Estimates from a network trained on simulations for known or invented materials

At the ML-r2SCAN meta-GGA level, Ba3MoN4 (Pnma) shows a hole effective mass mh* of 4 m0.
According to ML-r²SCAN+rVV10, the rhombohedral GeSb2Te4(0001)/HfO2(011) (Pbca) interface (remark: this method failed a lab check) has a W_sep of 0.5 J/m².
At the ML-r²SCAN+rVV10 level, 41.5Ta2O5·15.3P2O5·30.5TiO2·12.7Al2O3 glass (remark: a learned potential made the glass) shows a tensile modulus of 85 GPa.
According to ML-r2SCAN meta-GGA, the (010) surface of SrAgVO4 (Pnma) has a surface energy per unit area of 0.6 J/m².
According to an ML model of a dielectric-dependent hybrid+SOC, SrZr0.25Sn0.75O3/PbTi0.5Ge0.5O3 on YLuO3(001) (remark: this method failed a lab check) has an Ec(PbTi0.5Ge0.5O3) - Ec(SrZr0.25Sn0.75O3) of -0.8 eV.
According to ML-HSE06 hybrid DFT, CuTeS3 (R-3) has a predicted band gap Eg of 0.0 eV.
At the ML-r²SCAN+rVV10 level, CaPSe3F·2H2O (P-1) (remark: without LO-TO splitting) shows a maximum zone-center phonon frequency (no LO-TO splitting) of 3469 cm-1.
According to ML-HSE06+SOC, Cd0.4375Mg0.5625Se/GaAs0.6875Sb0.3125 on GaAs0.6875Sb0.3125(001) (remark: this method failed a lab check) has an Ec(GaAs0.6875Sb0.3125) - Ec(Cd0.4375Mg0.5625Se) of -0.1 eV.
At the ML-r²SCAN+rVV10 level, Li3Mn11Si3S19 (Pm) shows a predicted band gap Eg of 1.2 eV.
According to ML-r2SCAN meta-GGA, Fe2Ni4H (Cmmm) has a shear elastic modulus of 89 GPa.
According to ML-HSE06+SOC, the interface of GaP0.5As0.5 with GaP0.6875As0.3125 (substrate: Al0.9375Ga0.0625P(001)) (remark: this method failed a lab check) has an Ec(GaAs0.3125P0.6875) - Ec(GaAs0.5P0.5) of 0.0 eV.
At the ML-r2SCAN meta-GGA level, an Y2Sc3Si4(11-3) slab (P2_1/c) shows a workfunction of 3.4 eV.
According to ML-r²SCAN+rVV10 with HSE06 band edges, Al(001) on KBr(110) (rock salt structure) has an n-type Schottky barrier height of 2.4 eV.
At the ML-r2SCAN meta-GGA level, LaPd2Ag3 (P6/mmm) shows a shear elastic modulus of 37 GPa.
According to ML-r²SCAN with HSE06 band edges, a ScGe/N-terminated diamond(110) Schottky contact (remark: this method failed a lab check) has an n-type Schottky barrier height of 2.7 eV.
According to ML-r2SCAN meta-GGA, a S4AlC3(0001) slab (P6_3/mmc) has a r²SCAN ΔE_ads(H) of 0.3 eV.
According to ML-r2SCAN meta-GGA, Ca2Al2Ge2Te (R-3m) has a predicted band gap Eg of 0.1 eV.
At the ML-r2SCAN meta-GGA level, 68.1Al2O3·31.9TiO2 glass (remark: a learned potential made the glass) shows a zero-frequency dielectric constant of 11.
According to ML-r2SCAN meta-GGA, a MgZnPdF6(0001) slab (P-31c) has an ionization energy of 7.6 eV.
According to ML-r2SCAN meta-GGA, ZnNbO3F (C2/m) has a hole effective mass mh* of 5 m0.
According to ML-r2SCAN meta-GGA, Ga2RhSbO7 (Imma) (at 300 K) has a lattice thermal conductivity without isotope scattering of 12 W/(m K).
According to ML-r²SCAN+rVV10, the Cd(10-10)/monolayer h-BN junction has an unrelaxed work of separation W_sep of 0.3 J/m².
At the ML-r2SCAN meta-GGA level, LiHg2AsP2 (P4/m) shows a ΔEf of -0.1 eV per atom.
According to ML-r²SCAN+rVV10, a Ba4Li3TiAlP6(10-1) slab (P1) has a surface energy per unit area of 0.7 J/m².